Surrogate-model predictions

| formula | system | method | result |
|---|---|---|---|
| ZnS | interstitial Ti in the +3 charge state, zinc-blende | ML-estimated r2SCAN | diffusion barrier 1.48 eV |
| Al2O3 | -2 state of vacancy-mediated Mn_Al (V_Al partner), θ-phase | estimated r2SCAN | migration barrier 2.79 eV |